These calculated values have been blurred a little, so none is exact

{"formula": "hexagonal BN", "sg": "P63/mmc, No. 194", "case": "diffusion of the S_N-v_N complex, 2+ charge state", "xc": "approximate r²SCAN", "remark": "The guest and the vacancy have formal charges of one sign, so they may repel, and be kept together only by the definition; At the highest saddle the closed shell isn't the lowest electronic state", "migration barrier (in all three dimensions) [eV]": 5.1}
{"formula": "zircon-type ZrSiO4", "sg": "I41/amd, No. 141", "case": "interstitial boron (B_i) diffusion, 3+ charge state", "xc": "approximate r²SCAN", "migration barrier (along [0 0 1]) [eV]": 0.09}
{"formula": "AlAs", "case": "diffusion of the Ge_Al-v_Al complex, 2- charge state", "xc": "approximate r²SCAN", "migration barrier (in all three dimensions) [eV]": 2.09}
{"formula": "bixbyite In2O3", "sg": "Ia-3, No. 206", "case": "diffusion of the Fe_In-v_In complex, 3- charge state, unpaired electrons: 5", "xc": "approximate r²SCAN", "migration barrier (in all three dimensions) [eV]": 1.92}
{"formula": "polar orthorhombic HfO2", "sg": "Pca21, No. 29", "case": "diffusion of the Sn_Hf-v_Hf complex, 4- charge state", "xc": "approximate HSE06", "remark": "The r2SCAN search in the smaller supercell gave a path whose top lies 0.5 eV above this path's highest saddle in that same cell; The r2SCAN search in 96 sites also met a path whose top is at only about 2.2 eV", "migration barrier (along [0 0 1]) [eV]": 2.3}
{"formula": "α-quartz SiO2", "sg": "P3221, No. 154", "case": "interstitial zirconium (Zr_i) diffusion, 2+ charge state, unpaired electrons: 2", "xc": "approximate r²SCAN", "migration barrier (along [0 0 1]) [eV]": 0.07}
{"formula": "MoS2", "sg": "P63/mmc", "case": "Li migration by the interstitial mechanism, bulk 2H, charge +1", "xc": "approximate r²SCAN", "migration barrier (within the (0 0 1) plane) [eV]": 0.23}
{"formula": "wurtzite BeO", "sg": "P63mc, No. 186", "case": "diffusion of the C_O-v_O complex, neutral charge state", "xc": "approximate r²SCAN", "migration barrier (within the (0 0 1) plane) [eV]": 2.82}
{"formula": "zinc-blende ZnS", "sg": "F-43m, No. 216", "case": "diffusion of the Cu_Zn-v_Zn complex, 3- charge state", "xc": "approximate HSE06", "remark": "The guest and the vacancy have formal charges of one sign, so they may repel, and be kept together only by the definition", "migration barrier (in all three dimensions) [eV]": 1.2}
{"formula": "Rh", "case": "diffusion of the Mg_Rh-v_Rh complex", "xc": "approximate r²SCAN", "migration barrier (in all three dimensions) [eV]": 2.14}
{"formula": "AlN", "sg": "P63mc", "case": "S migration by the interstitial mechanism, wurtzite, charge 0", "xc": "approximate r²SCAN", "migration barrier (in all three dimensions) [eV]": 1.81}
{"formula": "tetragonal SnO", "sg": "P4/nmm, No. 129", "case": "interstitial vanadium diffusion, 3+ charge state", "xc": "approximate r²SCAN", "remark": "The search reached its limit of time before it had tried every likely hop, so a lower path is likelier than usual; r2SCAN's barrier changed by +0.93 eV from the smaller supercell to the larger, so it may not be converged in the cell's size; The lowest form's or the saddle's largest moves, in the smaller cell and then in HSE06, add up to over 0.8 Å, so HSE06's value is less sure", "migration barrier (within the (0 0 1) plane) [eV]": 1.79}
{"formula": "MgO", "sg": "Fm-3m", "case": "Fe migration by the interstitial mechanism, rock-salt, charge 0, unpaired electrons: 2", "xc": "approximate HSE06", "migration barrier (in all three dimensions) [eV]": 0.31}
{"formula": "fluorite-type CaF2", "sg": "Fm-3m, No. 225", "case": "interstitial hydrogen (H_i) diffusion, 1+ charge state", "xc": "approximate r²SCAN", "migration barrier (in all three dimensions) [eV]": 0.56}
{"formula": "rhombohedral YOF", "sg": "R-3m, No. 166", "case": "interstitial platinum (Pt_i) diffusion, neutral charge state", "xc": "approximate HSE06", "migration barrier (within the (0 0 1) plane) [eV]": 1.73}
{"formula": "ZrO2", "sg": "P42/nmc", "case": "F migration by the interstitial mechanism, tetragonal, charge -1", "xc": "approximate r²SCAN", "remark": "With this defect the whole of the smaller supercell can distort from the tetragonal structure, and fall in r2SCAN by 0.4 eV", "migration barrier (in all three dimensions) [eV]": 1.32}